Surrogate-model predictions

The Ru interstitial [+3] in zinc-blende ZnSe was studied in ML-estimated HSE06, where its rate-limiting migration barrier equals 1.16 eV.

Se_N–V_N pair [+2] in BN (zinc-blende) was studied in ML-estimated r2SCAN, where its migration energy equals 7.51 eV.

Diffusing Fe interstitials [0] in Cu2O in Pn-3m (cuprite) was studied in ML-r2SCAN, where its activation energy for migration equals 0.58 eV.

Within surrogate r2SCAN, vacancy-mediated I_Ru (V_Ru partner) in hcp Ru is found to have a migration barrier of 2.38 eV.

Mo(i), q = +3 in Ge (diamond-cubic) was studied in estimated r2SCAN, where its migration barrier equals 1.35 eV.

Within ML-estimated r2SCAN, O-site As with an adjacent O vacancy with charge -1 in rock-salt MgO is found to have a migration barrier of 4.8 eV.

Diffusing Ge interstitials carrying total charge +4 in In2O3 in Ia-3 (bixbyite) was studied in surrogate r2SCAN, where its migration barrier equals 1.48 eV.

Interstitial Al, q = +3 in ZrO2 in P21/c (monoclinic) was studied in surrogate r2SCAN, where its hopping barrier for long-range diffusion equals 2.21 eV.

Interstitial As diffusion in HfO2 in P21/c (monoclinic, charge +5) was studied in ML-estimated r2SCAN, where its migration enthalpy equals 2.84 eV.

Within ML-r2SCAN, Zr(i) in the +1 charge state in GaSb (zinc-blende) is found to have a migration barrier of 1.58 eV.

Ta migration by the vacancy mechanism in BeO in P63mc (wurtzite, on Be's site, paired with a vacancy of Be, charge +1) was studied in ML-estimated HSE06, where its hopping barrier for long-range diffusion equals 2.71 eV.

Within estimated r2SCAN, migration of interstitial Co in HfSiO4 in I41/amd (zircon-type, charge +2) is found to have a diffusion barrier of 0.61 eV.

Au_Nb with a neighbouring V_Nb in Nb in Im-3m (bcc) was studied in ML-predicted r2SCAN, where its diffusion barrier equals 1.23 eV.

Within estimated r2SCAN, the -2 state of Fe_Al + V_Al complex in wurtzite AlN is found to have a migration barrier of 2.46 eV.

Within ML-estimated HSE06, migration of interstitial manganese in TiO2 in P42/mnm (rutile, charge +3) is found to have a migration barrier of 1.19 eV.

Interstitial P atoms [+1] in α-Al2O3 was studied in ML-predicted HSE06, where its rate-limiting migration barrier equals 1.96 eV.

Au-site Zn with an adjacent Au vacancy in Au (fcc) was studied in ML-r2SCAN, where its activation energy for migration equals 0.48 eV.

Within surrogate r2SCAN, Re substituting Ti and migrating via a Ti vacancy in C54 TiSi2 is found to have an activation energy for migration of 4.71 eV.

Al on In moving with a neighbouring V_In with charge -3 in InP (zinc-blende) was studied in ML-predicted r2SCAN, where its migration barrier equals 2.2 eV.

Within ML-HSE06, interstitial N diffusion in YF3 in Pnma (orthorhombic, charge +3) is found to have a migration enthalpy of 1.04 eV.

The +1 state of P in interstitial configuration in GeO2 (α-quartz) was studied in ML-estimated HSE06, where its diffusion barrier equals 1.32 eV.

Within ML-r2SCAN, interstitial tantalum diffusion in GaN in P63mc (wurtzite, charge +4) is found to have an activation energy for migration of 1.63 eV.

Within estimated r2SCAN, the 0 state of S atom at an interstitial site in Hf0.5Zr0.5O2 in hafnia's polar orthorhombic form, with Hf and Zr in alternate (001) planes is found to have a migration barrier of 0.87 eV.

Within ML-r2SCAN, the C interstitial in charge state -2 in ZrSiO4 in I41/amd (zircon-type) is found to have a migration energy of 1.26 eV.

Within ML-HSE06, Br substituting Si and migrating via a Si vacancy, q = +1 in Si in Fd-3m (diamond-cubic) is found to have a long-range migration barrier of 2.21 eV.

W hopping via vacancies in ZnS in F-43m (zinc-blende, on Zn's site, paired with a vacancy of Zn, charge -2) was studied in surrogate r2SCAN, where its kinetic barrier to long-range diffusion equals 1.86 eV.

Within ML-predicted r2SCAN, interstitially diffusing Li in the +1 charge state in bulk 2H-WS2 is found to have an activation energy for migration of 0.63 eV.

Zr atom at an interstitial site, q = 0 in CdTe (zinc-blende) was studied in ML-predicted r2SCAN, where its migration barrier equals 1.09 eV.

I_O–V_O pair in the +1 charge state in SrTiO3 in I4/mcm (tetragonal) was studied in estimated HSE06, where its activation energy for migration equals 2.41 eV.

La_i^+3 in zinc-blende ZnTe was studied in ML-HSE06, where its hopping barrier for long-range diffusion equals 1.33 eV.

Within ML-estimated r2SCAN, interstitial Cr [0] in BAs (zinc-blende) is found to have a diffusion barrier of 2.48 eV.

Substitutional S on the O sublattice diffusing with a O vacancy [+2] in SnO (tetragonal) was studied in ML-r2SCAN, where its diffusion barrier equals 1.44 eV.